Estimates for ideal, clean interfaces

estimated r²SCAN+rVV10 predicts that the cubic ScSb(100)/hexagonal WC(11-20) interface has a work of separation W_sep of 2.2 J m-2.
estimated r²SCAN+rVV10 gives the tetragonal Mo5Ge3(101)/cubic ZrIr3(111) interface a work of separation W_sep of 4.4 J m-2.
estimated r²SCAN+rVV10 gives the cubic FeCo(110)/cubic KMgF3(100) interface (remark: this method failed a lab check: work of separation) a work of separation W_sep of 0.6 J m-2.
estimated r²SCAN+rVV10 gives the antifluorite Ir2P(110)/α-W(100) interface a work of separation W_sep of 5.2 J m-2.
estimated r²SCAN+rVV10 predicts that the hexagonal Zr(0001)/perovskite YScO3(110) interface (remark: this method failed a lab check: work of separation) has a work of separation W_sep of 2.2 J m-2.
estimated r²SCAN+rVV10 gives the cubic Sc3InN(110)/orthorhombic In4Te3(010) interface (remark: this method failed a lab check: work of separation) a work of separation W_sep of 1.3 J m-2.
estimated r²SCAN+rVV10 predicts that F-43m YNiBi(110) on P4/nmm SmSF(001) has a work of separation W_sep of 1.2 J m-2.
estimated r²SCAN+rVV10 predicts that P21/c MoO2(10-1) on Fm-3m Ca(110) has a work of separation W_sep of 2.4 J m-2.